Estimated by a model fitted to DFT

ML-estimated HSE06 run on wurtzite AlN, interstitial Ta atoms carrying total charge 0 finished: long-range migration barrier = 1.63 eV
ML-predicted HSE06 run on cubic BN, interstitial Cr as a nearest neighbour of one Mn atom in an interstitial position (remark: shallow levels aren't counted) finished: position of the 0/-1 level above the VBM = 5.37 eV
estimated HSE06 run on zinc-blende GaAs (F-43m), nearest-neighbor pair of zinc on the gallium site and fluorine on the arsenic site finished: binding energy of the neutral pair = 1.52 eV
surrogate HSE06 run on wurtzite GaN (P63mc), Nb on Ga's site next to Y on Ga's site finished: charge-neutral pair binding energy = 0.21 eV
estimated HSE06 run on bixbyite In2O3, Cd in place of one In atom next to Mo replacing an In atom finished: binding energy (positive if they attract) (Cd_In(-1) + Mo_In(+3) → Cd_In–Mo_In(+2)) = 1.36 eV
ML-estimated HSE06 run on m-HfO2, complex of arsenic substituting for oxygen and a potassium interstitial (remark: shallow levels aren't counted) finished: depth of the +4/+2 level below the CBM = 3.78 eV
ML-HSE06 run on molybdenite (MoS2) (P63/mmc), nearest-neighbour configuration of one Sn atom in place of a host Mo atom and Ni occupying one Mo site finished: pair binding energy at total charge -1 = 0.3 eV
ML-estimated HSE06 run on α-quartz SiO2, Zn_Si-Li_i complex finished: complex binding energy for total charge 0 = 1.72 eV
ML-predicted HSE06 run on β-Si3N4, interstitial Li atom adjacent to B at a site normally held by Si (remark: shallow levels aren't counted) finished: distance of the 0/-2 level below the conduction band = 0.42 eV
ML-HSE06 run on diamond-cubic Ge (Fd-3m), nearest-neighbour configuration of substitutional Te on the Ge site and substitutional Te on the Ge site finished: binding energy (positive if they attract) (between neutral defects) = -0.13 eV
ML-estimated HSE06 run on In0.5Ga0.5As, with In and Ga in alternate (001) planes (the real alloy is mostly random), Ag_In-B_In pair finished: complex binding energy with E_F at the conduction band's bottom = 0.01 eV
ML-predicted HSE06 run on HfZrO4 (Pc), interstitially diffusing Bi in charge state +1, ordered ferroelectric finished: rate-limiting migration barrier = 1.36 eV